According to ML-r2SCAN meta-GGA, ZrGeAs (P4/nmm, no. 129) has an estimated band gap of 0.00 eV.
According to ML-r2SCAN with HSE06's shift, Sn0.82Sr0.18O1.66N0.11 glass (remark: a learned potential made the glass; this method failed a lab check) has an estimated Tauc gap of 2.46 eV.
According to ML-r2SCAN with HSE06 band edges, Ni on Mg's site in Mg2SnSiP4 (I-4) (in the growth that favours it most) (remark: further charges may be stable) has a formation energy with Fermi level in mid gap of 1.44 eV.
According to ML-HSE06 hybrid DFT, amorphous S88Ti12 oxynitride with 22% N (remark: a learned potential made the glass) has an estimated gap with tail states of 3.22 eV.
At the ML-r2SCAN meta-GGA level, the (100) surface of Na6CaHfTe2O4 (P2/m) shows a surface energy of 0.40 J/m2.
According to ML-HSE06+SOC, the AlSb0.875As0.125/In0.3125Al0.6875As0.5Sb0.5 heterojunction, pseudomorphic on InAs(001) (remark: this method failed a lab check) has an electron barrier from the first layer into the second of -0.23 eV.
According to ML-r2SCAN meta-GGA, a (010)-oriented surface of SrV2O6 (Pnma, no. 62) (from the bulk band edges) has an ionization energy of 7.29 eV.
According to ML-r2SCAN meta-GGA, amorphous As33Si11S42In14 (remark: a learned potential made the glass) has a static dielectric constant of 12.6.
According to ML-r2SCAN+rVV10 with HSE06 band edges, the ZnTe(110)/GaAs(110) heterojunction has a valence offset (film less substrate) of -0.28 eV.
According to ML-r2SCAN meta-GGA, a (331)-oriented surface of Mo3Zn3N (Fd-3m, no. 227) has a surface energy of 2.26 J/m2.
At the ML-r2SCAN+rVV10 with HSE06 band edges level, the InGaAs2(100) [zincblende (110)]/SnO2(100) heterojunction, lattice match 3 shows a valence offset (film less substrate) of 3.13 eV.
At the ML-r2SCAN meta-GGA level, La2O3-SiO2-TiO2-Al2O3 glass (26.9 mol% La2O3, 23.4 mol% TiO2 and 11 mol% Al2O3, balance SiO2) (remark: a learned potential made the glass) shows an estimated gap with tail states of 3.67 eV.
At the ML-r2SCAN+rVV10 level, Re(0001) on SiC(10−10) (4H structure) (remark: this method failed a lab check) shows a work of separation of 3.71 J/m².
At the ML-r2SCAN+U and HSE06 level, Ni3Se4O10Br2 (C2/m, no. 12) shows a static dielectric constant of 8.3.
At the ML-r2SCAN meta-GGA level, ScPdSb2 (Fmm2) shows an estimated band gap of 0.00 eV.
At the ML-r2SCAN meta-GGA level, amorphous SiO2/HfO2 with an oxide layer of 50% Al and 50% Gd (remark: a learned potential made the glass; this method failed a lab check; the HfO2 is largely crystalline) shows a threshold shift of -0.207 V.
According to ML-r2SCAN+U+rVV10, V3Cr3Mo7PO23 (P-1, no. 2) has a formation energy of -2.19 eV/atom.
According to ML-HSE06 hybrid DFT, a (111)-oriented surface of K2TiF6 (Fm-3m, no. 225) (from the bulk band edges) has an ionization energy of 9.85 eV.
At the ML-r2SCAN+rVV10 with HSE06 band edges level, Cd(0001) on K-ended KMgF3(001) (cubic perovskite structure) shows an electron barrier of 4.78 eV.
According to ML-r2SCAN meta-GGA, the crystalline MoTaSb2/amorphous ZrO2 interface (remark: a learned potential made the glass) has a unrelaxed work of separation of 0.83 J/m².
According to ML-r2SCAN meta-GGA, a dilute Sc solute in Mg (Fm-3m) has a heat of solution from its element of 0.13 eV.
According to ML-r2SCAN with hybrid band edges, SiGe3 with an amorphous Hf0.6Ga0.4O1.1N0.47 overlayer (remark: a learned potential made the glass; this method failed a lab check) has an electron barrier of 1.47 eV.
According to ML-r2SCAN meta-GGA, Nb3Ir5 (Cmmm, no. 65) has an estimated band gap of 0.00 eV.
According to ML-HSE06 hybrid DFT, Sb incorporated on the Ge sublattice (SbGe) in BaAl2Ge2O8 feldspar (remark: further charges may be stable) has a transition level above valence band (+1/0) of 3.85 eV.
According to ML-r2SCAN meta-GGA, PdMo2Ni6 (P-62m, no. 189) has a plasma frequency of 3.23 eV.
According to ML-r2SCAN meta-GGA, Sr3ZnSi3 (Cmcm, no. 63) has a shear modulus of 36.2 GPa.
According to ML-r2SCAN+rVV10, Ag2MnV3S8 (P213, no. 198) has a formation energy of -0.86 eV/atom.
According to ML-r2SCAN meta-GGA, Sr6HfTi2O12 (P4/mmm, no. 123) has an electronic permittivity by r2SCAN of 4.33.
At the ML-HSE06 hybrid DFT level, a (010)-oriented surface of FrLa2AgS4 (Cmcm, no. 63) (from the bulk band edges) shows an ionization energy of 3.62 eV.
According to ML-r2SCAN+rVV10, ScGe4RhS2 (Amm2, no. 38) has a formation energy of -0.67 eV/atom.
According to ML-r2SCAN+rVV10, Y4Ga2O9 (P21/c, no. 14) has a mean electron effective mass of 0.49 m_e.
At the ML-r2SCAN meta-GGA level, Ba3Sr3CaCu2Sn2 (Cmmm, no. 65) shows a plasma frequency of 1.53 eV.